crystal  space group  case  functional  remark  result
non-crystalline germanium-silicon-arsenic-selenium (32 at.% Ge, 22 at.% Si, 7 at.% As and 39 at.% Se)  -  -  ML-r2SCAN+rVV10  a learned potential made the glass  mass density ρ<sub>m</sub> 4.19 g/cm³
ML GeSe/ZrC(100)  -  -  ML-r2SCAN+rVV10  -  unrelaxed work of separation W<sub>sep</sub> 1.03 J/m²
Cr<sub>14</sub>CsC<sub>7</sub>  Fd-3m  -  ML-DFT-r2SCAN  -  predicted bandgap energy 0.00 eV
Cr<sub>5</sub>NiO<sub>9</sub>  P-3  -  ML-DFT-HSE06  -  predicted bandgap energy 0.89 eV
HfTeS  P2<sub>1</sub>/c  -  ML-r2SCAN+D4  -  Tr(κ<sub>L</sub>)/3 of the isotopically pure material at 300 K (BTE, r2SCAN functional) 5.6 W/mK
Pd<sub>2</sub>Si(10-10) [P-62m]/PrAlO<sub>3</sub>(10-11) [R-3c], fit 2  -  -  ML-r2SCAN+rVV10 with HSE06 band edges  this method failed a lab check; 4f levels left out  n-type SBH 1.57 eV
P-62m TaN(10-10) on Fd-3m HfMo2(100)  -  -  ML-r2SCAN+rVV10  this method failed a lab check  work of separation per unit area 5.18 J/m²
non-crystalline phosphorus-selenium (47 at.% P and 53 at.% Se)  -  -  ML-r2SCAN+rVV10  a learned potential made the glass  mass density ρ<sub>m</sub> 3.57 g/cm³
K3Be6BiB2O9F6  P21/c  (10-1) surface  ML-DFT-r2SCAN  -  ionization potential 5.72 eV
amorphous B57Zr25Ti11Pd7  -  -  ML-DFT-r2SCAN  a learned potential made the glass  formation energy per atom -0.51 eV/atom
KH2PO4  P2/c  -  ML-r2SCAN+rVV10  -  m<sub>e</sub>* 0.51 m_0
Ta2W3Sn2  I4/mmm  (112) surface  ML-RPBE  -  ΔE_O (RPBE) -1.87 eV
ZnPd<sub>4</sub>Mg<sub>2</sub>Y  R-3m  -  ML-DFT-r2SCAN  -  bulk modulus K 104 GPa
PbTiO<sub>3</sub>(100) [P4mm] covered by Ba<sub>3</sub>In<sub>2</sub>O<sub>6</sub>(001) [I4/mmm]  -  -  ML-r2SCAN+rVV10  this method failed a lab check  work of separation per unit area 2.41 J/m²
amorphous Si63Al25W12 oxide  -  -  ML-DFT-r2SCAN  a learned potential made the glass  static relative permittivity 4.91
crystalline PtRu gate on a-HfO<sub>2</sub>, with 2 O/nm² at the interface  -  -  ML-DFT-r2SCAN  a learned potential made the glass  unrelaxed work of separation 1.81 J/m²
TlInSe<sub>2</sub>(100) [I4/mcm]/KErS<sub>2</sub>(10-14) [R-3m] interface  -  -  ML-r2SCAN+rVV10 with HSE06 band edges  4f levels left out  VBO (TlInSe<sub>2</sub> − KErS<sub>2</sub>) 0.37 eV
non-crystalline Al<sub>23.9</sub>Zr<sub>11.9</sub>Hf<sub>1.5</sub>O<sub>62.7</sub>  -  -  ML-r2SCAN+rVV10  a learned potential made the glass  formation energy per atom -3.39 eV/atom
TiN(100) [Fm-3m]/SnWO<sub>4</sub>(010) [Pnna]  -  -  ML-r2SCAN+rVV10 with HSE06 band edges  this method failed a lab check  n-type SBH -0.08 eV
Ge<sub>2</sub>Sb<sub>2</sub>Te<sub>5</sub>(0001) [P-3m1]/HfO<sub>2</sub>(001) [P4<sub>2</sub>/nmc] interface  -  -  ML-r2SCAN+rVV10 with HSE06 band edges  -  VBO (Ge<sub>2</sub>Sb<sub>2</sub>Te<sub>5</sub> − HfO<sub>2</sub>) 4.14 eV
SnNb2O6  C2/c  -  ML-DFT-r2SCAN  -  high-frequency dielectric constant 6.31
Ti<sub>2</sub>Al<sub>2</sub>BiY<sub>2</sub>RbO<sub>12</sub>  Cm  -  ML-DFT-HSE06  -  high-frequency dielectric constant 4.42
BiSrNaSe<sub>3</sub>  C2/m  Mg-on-Na substitution, under the most favorable growth conditions for the defect  ML-r2SCAN+rVV10 with HSE06 band edges  further charges may be stable  defect formation enthalpy with the Fermi energy at midgap 0.17 eV
amorphous Si51Ca36Y13 oxynitride with 43% N  -  -  ML-r2SCAN+rVV10  a learned potential made the glass  mass density ρ<sub>m</sub> 3.25 g/cm³